Approximate values from a learned model for real and hypothetical materials (not first-principles results):

Calculations on Ba6PtCuRh2 [R3] with ML-r²SCAN yield an electrical resistivity times electron mean free path (ρ·λ) for transport along the best axis of 31.6 ×10⁻¹⁶ Ω m².
Calculations on YMg5Sn6 [Cccm] with ML-r²SCAN yield a reflectance at 550 nm of 68.5 %.
With ML-r²SCAN, we obtain for SrCoGe3 [I4mm] a volume-specific absorption cross-section σ_abs/V of a small sphere in H₂O (700–1350 nm) of 4.72 μm²/μm³.
Calculations on Sr2PtNb3 [Fmmm] with ML-r²SCAN+rVV10 yield a reflectance at 550 nm of 50.4 %.
Calculations on MgCu2P2 [P-4m2] with ML-r²SCAN+rVV10 yield a density of states at the Fermi level of 0.393 per eV per atom.
With ML-r²SCAN, we obtain for Sr2Pt2Ga3 [C2/m] a ratio of bulk to shear moduli (K/G) of 2.08.
With ML-r²SCAN, we obtain for Mg2Ga15Cu [Pnma] a bare intraband plasma frequency ħω_p of 5.47 eV.
Calculations on Nb2Te2Cd7Ge5S4 [Pm] with ML-r²SCAN yield a density of states at the Fermi level of 0.157 per eV per atom.
With ML-r²SCAN, we obtain for V3Ga8 [C2/m] a width of the photon-energy range with hyperbolic dispersion of 0.000 eV.
Calculations on La2H4Se [R-3m] with ML-r²SCAN yield a cell volume per atom of 15.2 Å^3/atom.
With ML-r²SCAN, we obtain for La2Sc3Zn4Ga [P-4m2] a reflectance at 650 nm of 56.7 %.
With ML-r²SCAN+rVV10, we obtain for Tl(IO3)3 [R-3] a pressure coefficient of the band gap dE_g/dP of 29 meV/GPa.